At the ML-r2SCAN+U level, LaMn2AmO8 (space group Cmmm) shows a single-crystal elastic constant C44 of 58.5 GPa.

At the ML-r2SCAN level, ScRh2 (space group P63/mmc) shows a single-crystal elastic constant C44 of 51.0 GPa.

At the ML-r2SCAN+U level, BaTb2NiO5 (space group Immm) shows a single-crystal elastic constant C44 of 60.0 GPa.

According to ML-r2SCAN, GdMg3 (space group P63/mmc) has a single-crystal elastic constant C44 of 16.4 GPa.

At the ML-r2SCAN level, V2TiHf (space group P4/mmm) shows a single-crystal elastic constant C44 of 61.9 GPa.

At the ML-r2SCAN level, Sc3Ag2Al9 (space group Immm) shows a single-crystal elastic constant C44 of 58.3 GPa.

According to ML-r2SCAN, Y2Pd2AlSb (space group I-42d) has a single-crystal elastic constant C44 of 44.9 GPa.

According to ML-r2SCAN, PrCu3Ge4O12 (space group Im-3) has a single-crystal elastic constant C44 of 120.2 GPa.

According to ML-r2SCAN, CaLaNi4Ge2 (space group P-6m2) has a single-crystal elastic constant C44 of 19.5 GPa.

According to ML-r2SCAN+rVV10, La3Ce2IrSe4 (space group Pnma) has a single-crystal elastic constant C44 of 33.6 GPa.

At the ML-r2SCAN+rVV10 level, RuS2 (space group P63mc) shows a single-crystal elastic constant C44 of 53.5 GPa.

At the ML-r2SCAN+rVV10 level, HgGeSe3 (space group R-3) shows a single-crystal elastic constant C44 of 4.4 GPa.

At the ML-r2SCAN+rVV10 level, In17Ag7Te29Au7 (space group P-6m2) shows a single-crystal elastic constant C44 of 12.4 GPa.

According to ML-r2SCAN+rVV10, CdSb2Se4 (space group C2/m) has a single-crystal elastic constant C44 of 10.4 GPa.

According to ML-r2SCAN+rVV10 and r2SCAN, BiGaV2S6 (space group P21/m) has a single-crystal elastic constant C44 of 29.1 GPa.

According to ML-r2SCAN, LaIrAs (space group P213) has a single-crystal elastic constant C44 of 26.3 GPa.